Properties predicted by machine learning for possibly hypothetical materials:

Task: estimate the ML-r2SCAN meta-GGA result for the Al2O3–Ru3Pd interface, with 2 interfacial O atoms per nm² (remark: a learned potential made the glass).
Answer: work per unit area to separate the interface without relaxation 1.59 J/m^2

Q: What does ML-r2SCAN meta-GGA give for the Al2O3–ZrRu interface (remark: a learned potential made the glass)?
A: The work per unit area to separate the interface without relaxation is 2.91 J/m^2.

Task: estimate the ML-r2SCAN meta-GGA result for the HfSiO4–MoZn interface (remark: a learned potential made the glass).
Answer: work per unit area to separate the interface without relaxation 0.68 J/m^2

Task: estimate the ML-r2SCAN meta-GGA result for the Al2O3–Pb3Nb interface (remark: a learned potential made the glass).
Answer: work per unit area to separate the interface without relaxation 0.26 J/m^2